ML-r2SCAN+rVV10 with HSE06 band edges predicts that the tetragonal CuBSe2(101)/cubic Sc2O3(110) heterojunction, coincidence cell 2 has a valence band lineup (film measured from the substrate) of 2.86 eV.
ML-r2SCAN+rVV10 with HSE06 band edges predicts that Pnnm FeP2(101) on Pnma Sb2Se3(100) has a valence band lineup (film measured from the substrate) of 0.09 eV.